# Surrogate-model predictions for real and hypothetical materials

ML-HSE06 + spin-orbit coupling predicts that In0.1875Ga0.8125Sb/In0.1875Al0.5625Ga0.25As, pseudomorphic on GaAs(001) (remark: this method failed a lab check) has a conduction-band offset (In0.1875Al0.5625Ga0.25As minus In0.1875Ga0.8125Sb) of 0.26 eV.
ML-HSE06 + spin-orbit coupling gives GaAs0.375Sb0.625/MgS0.4375Se0.5625, pseudomorphic on InP(001) (remark: this method failed a lab check) a conduction-band offset (MgS0.4375Se0.5625 minus GaAs0.375Sb0.625) of 0.48 eV.
ML-HSE06 + spin-orbit coupling gives Ge/Hg0.5Zn0.5S0.625Se0.375, pseudomorphic on InP(001) (remark: this method failed a lab check) a conduction-band offset (Hg0.5Zn0.5S0.625Se0.375 minus Ge) of -0.30 eV.
ML-HSE06 + spin-orbit coupling gives Zn0.4375Cd0.5625Se/AlAs0.625P0.375, pseudomorphic on Hg0.25Mg0.75Se(001) (remark: this method failed a lab check) a conduction-band offset (AlAs0.625P0.375 minus Zn0.4375Cd0.5625Se) of 0.36 eV.
ML-HSE06 + spin-orbit coupling predicts that Al0.875Ga0.125Sb/Hg0.4375Zn0.5625Se0.125Te0.875, pseudomorphic on GaSb(001) (remark: this method failed a lab check) has a conduction-band offset (Hg0.4375Zn0.5625Se0.125Te0.875 minus Al0.875Ga0.125Sb) of -0.78 eV.
ML-HSE06 + spin-orbit coupling gives InAs/In0.5Al0.5As, pseudomorphic on In0.625Al0.375As(001) (remark: this method failed a lab check) a conduction-band offset (In0.5Al0.5As minus InAs) of 0.68 eV.
ML-HSE06 + spin-orbit coupling predicts that GaSb/Al0.9375Ga0.0625Sb, pseudomorphic on InAs(001) (remark: this method failed a lab check) has a conduction-band offset (Al0.9375Ga0.0625Sb minus GaSb) of 0.36 eV.
ML-HSE06 + spin-orbit coupling predicts that GaAs0.25Sb0.75/In0.375Al0.625As0.1875Sb0.8125, pseudomorphic on In0.6875Al0.3125As(001) (remark: this method failed a lab check) has a conduction-band offset (In0.375Al0.625As0.1875Sb0.8125 minus GaAs0.25Sb0.75) of 0.42 eV.